Surrogate-model predictions

formula; symmetry; system; theory; remark; result
HfSiO4; I41/amd; interstitial Ni (Ni_{i}) diffusion, zircon-type, q=+1; ML-predicted r2SCAN; -; migration barrier 0.42 eV
4H-SiC; P63mc; Pt on C's site next to Sc on Si's site; ML-HSE06; shallow levels aren't counted; transition level above valence band (+3/+2) 0.59 eV
baddeleyite-type HfO2; -; In incorporated on the Hf sublattice adjacent to a Hf vacancy defect (In_{Hf}–Vac_{Hf}); surrogate HSE06; shallow levels aren't counted; transition level below conduction band (-1/-3) 3.57 eV
periclase (MgO); -; Zn incorporated on the Mg sublattice adjacent to an O vacancy defect (Zn_{Mg}–Vac_{O}); ML-estimated HSE06; -; binding energy (positive if they attract) (Zn_Mg(0) + v_O(+2) → Zn_Mg–v_O(+2)) 0.52 eV
rutile SnO2; -; Cl incorporated on the O sublattice adjacent to Ti incorporated on the Sn sublattice (Cl_{O}–Ti_{Sn}); ML-predicted HSE06; -; binding energy (positive if they attract) (Fermi level at mid-gap) 0.37 eV
zinc-blende InP; F-43m; Be on In's site next to F on P's site; ML-HSE06; shallow levels aren't counted; transition level above valence band (+1/-1) 1.25 eV
zircon-type ZrSiO4; -; Fe incorporated on the Zr sublattice adjacent to In incorporated on the Zr sublattice (Fe_{Zr}–In_{Zr}); ML-predicted HSE06; -; binding energy (positive if they attract) (Fe_Zr(+1) + In_Zr(-1) → Fe_Zr–In_Zr(0)) 0.33 eV
calcium fluoride (CaF2); Fm-3m; Ga incorporated on the Ca sublattice adjacent to N incorporated on the F sublattice (Ga_{Ca}–N_{F}); ML-HSE06; -; binding energy (positive if they attract) (Fermi level at the conduction band's bottom) -0.16 eV
cubic GaAs; -; Li incorporated on the Ga sublattice adjacent to Mn in an interstitial position (Li_{Ga}–Mn_{i}); estimated HSE06; -; binding energy (positive if they attract) (Li_Ga(-2) + Mn_i(+2) → Li_Ga–Mn_i(0)) 1.81 eV
C-type Sc2O3; -; Sc on the O site adjacent to C in an interstitial position (Sc_{O}–C_{i}); ML-predicted HSE06; -; binding energy (positive if they attract) (Fermi level at mid-gap) 2.23 eV
2H-WSe2; P63/mmc; Zn on W's site next to interstitial K; ML-estimated HSE06; shallow levels aren't counted; transition level above valence band (-1/-2) 0.89 eV
zirconium oxide (ZrO2); P21/c; interstitial W (W_{i}) diffusion, monoclinic, q=0; ML-HSE06; -; migration barrier 2.79 eV
rhombohedral LaAlO3; R-3c; Mn incorporated on the Al sublattice adjacent to S incorporated on the O sublattice (Mn_{Al}–S_{O}); surrogate HSE06; shallow levels aren't counted; transition level above valence band (+1/0) 1.85 eV
2H-MoS2; P63/mmc; Cl on S's site next to Sn on Mo's site; ML-HSE06; -; binding energy (positive if they attract) (Cl_S(+1) + Sn_Mo(-2) → Cl_S–Sn_Mo(-1)) 1.36 eV
α-quartz SiO2; P3221; Al on Si's site next to K on Si's site; surrogate HSE06; shallow levels aren't counted; transition level above valence band (-2/-3) 4.27 eV
zinc-blende GaSb; F-43m; As on Ga's site next to a vacancy of Ga; estimated HSE06; shallow levels aren't counted; transition level below conduction band (0/-1) 0.59 eV